# Predictions of a model fitted to DFT for real and hypothetical materials (not first-principles results)

| compound | space group | case | functional | E_vac − E_VBM [eV] |
|---|---|---|---|---|
| MgGeAs2 | I-42d | (110) surface, from the bulk band edges | ML-r²SCAN | 5.15 |
| Fe2PaVO8 | P-1, no. 2 | (001)-oriented surface, from the bulk band edges | ML-r²SCAN+U | 7.31 |
| ScMgRhSn | F-43m | (110) surface, from the bulk band edges | ML-r²SCAN | 3.82 |
| CsSAlSe | Pnma, no. 62 | (100)-oriented surface, from the bulk band edges | ML-r²SCAN+rVV10 | 4.93 |
| Ag2PdO2 | Immm, no. 71 | (011)-oriented surface, from the bulk band edges | ML-r²SCAN | 5.53 |
| Mg3TeSe2 | Fdd2 | (010) surface, from the bulk band edges | ML-r²SCAN+rVV10 | 6.29 |
| K3PO3Se | P2_1/m, no. 11 | (111)-oriented surface, from the bulk band edges | ML-HSE06 | 4.57 |
| C7H4O2SZn | C2/c, no. 15 | (11-2)-oriented surface, from the bulk band edges | ML-HSE06 | 6.50 |
| TlMoO2F3 | Imma | (101) surface, from the bulk band edges | ML-HSE06 | 7.89 |
| BaZn2Ti2O7 | Imm2, no. 44 | (100)-oriented surface, from the bulk band edges | ML-HSE06 | 6.09 |
| SrCa2Y6O12 | P-6, no. 174 | (11-20)-oriented surface, from the bulk band edges | ML-r²SCAN | 4.43 |
| Sr2BiInO6 | P2_1/c, no. 14 | (100)-oriented surface, from the bulk band edges | ML-HSE06 | 7.15 |
| Co4Si3O12 | I-42d, no. 122 | (116)-oriented surface, from the bulk band edges | ML-HSE06 | 8.53 |
| Rb2SeBr6 | P4/mnc, no. 128 | (111)-oriented surface, from the bulk band edges | ML-HSE06 | 6.74 |
| CeVO4F | Pnma | (102) surface, from the bulk band edges | ML-r²SCAN+U | 8.24 |
| Hf9Mg2Ag2P6O36 | P2/m, no. 10 | (101)-oriented surface, from the bulk band edges | ML-HSE06 | 7.65 |